Estimates, from a fitted model

# ML-estimated elastic stiffness constant C12 [gigapascals]; ML-estimated Young's modulus E [GPa]; ML-estimated shear modulus μ [gigapascals]
W$_{2}$IrO$_{8}$: 98, 145, 55
Ga$_{2}$Nb: 93, 204, 79
tetragonal MgBrF [#129]: 32.0, 59, 24.1
Ni2Ga2Co: 136, 169, 62
Ga0.05Al0.95 [Fm-3m]: 55, 82, 30.4
Cr$_{4}$Rb$_{7}$Br$_{19}$: 9.7, 18.7, 7.4
Ho2Hg9Ge2N6O31: 52, 49.2, 18.6
cubic YP$_{6}$ [#221]: 29.0, 82, 33.4
GaZn$_{9}$N$_{7}$: 111, 170, 66
Hg$_{2}$Dy$_{2}$S$_{5}$: 35.7, 60, 22.7
LuAg: 63, 90, 32.9
Mn$_{3}$N$_{7}$: 35.1, 94, 37.1
Lu$_{3}$BrN$_{4}$: 91, 153, 61
cubic Cl$_{0.33}$Nb$_{0.67}$ [#229]: 73, 100, 37.8
CsZnF$_{3}$ (cesium trifluorozincate): 34.0, 58, 23.0
cubic Mn$_{0.63}$Ni$_{0.37}$ [#225]: 95, 156, 61
Rb$_{2}$SCl$_{6}$: 11.1, 20.6, 8.1
Ni$_{0.1}$Au$_{0.9}$: 146, 90, 31.5
CoCl$_{3}$ (cobaltic chloride): 11.9, 35.1, 13.6
rhombohedral Hg$_{2}$SiO$_{4}$ [#148]: 88, 67, 24.8
BiP (bismuth monophosphide): 28.6, 59, 22.7
rhombohedral BaCo$_{2}$As$_{1.96}$V$_{0.04}$O$_{8}$ [#148]: 69, 92, 37.6
Ag$_{3}$SBr$_{0.47}$I$_{0.53}$: 39.5, 30.6, 11.2
tetragonal WF$_{2}$ [#136]: 64, 84, 32.9
Cr$_{3}$Sb$_{7}$: 39.3, 113, 46.7
Y$_{3}$Li$_{3}$K$_{2}$H$_{14}$: 16.8, 69, 29.5
cubic PbMg$_{0.82}$Nb$_{0.18}$O$_{3}$ [#221]: 85, 149, 59
Na3Dy2Br6Cl3: 13.6, 22.3, 8.6
Nb$_{0.7}$Mo$_{0.3}$: 146, 152, 55
FePtMn: 130, 187, 72
tetragonal ZnTa$_{1.7}$Nb$_{0.3}$O$_{6}$ [#136]: 160, 214, 82
F$_{0.6}$Te$_{2.4}$GaPd$_{2}$: 49.3, 64, 23.2